Estimated by a model fitted to DFT

bulk hexagonal BN, single H interstitial adjacent to an extra F atom between lattice sites / surrogate HSE06 (remark: shallow levels aren't counted) / position of the 0/-2 level above the VBM 4.6 eV
bixbyite In2O3, nitrogen atom at an interstitial site beside a fluorine interstitial / ML-predicted HSE06 (remark: shallow levels aren't counted) / +2/+1 thermodynamic level (from VBM) 0.81 eV